Rh alloyed with Pd (T = 600 K)
functional: ML-r2SCAN
free energy change per solute atom on segregation from the bulk to grain boundaries: -0.24 eV

Zr-doped hcp-Co at 550 K
functional: ML-r2SCAN
free energy change per solute atom on segregation from the bulk to grain boundaries: -0.90 eV

Al alloyed with Y (T = 650 K)
functional: ML-r2SCAN
free energy change per solute atom on segregation from the bulk to grain boundaries: -0.92 eV

B in Al at 550 K
functional: ML-r2SCAN
free energy change per solute atom on segregation from the bulk to grain boundaries: -0.82 eV